crystal, theory, remark, formation energy [eV/atom]
amorphous Ge50Se32Al18, ML-r²SCAN+rVV10, a learned potential made the glass, -0.3
a-Hf0.67Si0.2Al0.13O1.94, ML-r²SCAN+rVV10, a learned potential made the glass, -3.5
a-Zn0.59Ca0.27Si0.14O1.14, ML-r²SCAN+rVV10, a learned potential made the glass, -2.3
amorphous Ge55Mg45, ML-DFT-r2SCAN, a learned potential made the glass, 0.0
amorphous Zr0.84Al0.16 alloy, ML-DFT-r2SCAN, a learned potential made the glass, 0.0
amorphous Sn43Ga26Zn16Si15 oxide, ML-r²SCAN+rVV10, a learned potential made the glass, -2.0
a-Se0.42As0.33Ag0.25, ML-r²SCAN+rVV10, a learned potential made the glass, 0.0
a-Bi0.62K0.38O1.12, ML-r²SCAN+rVV10, a learned potential made the glass, -1.4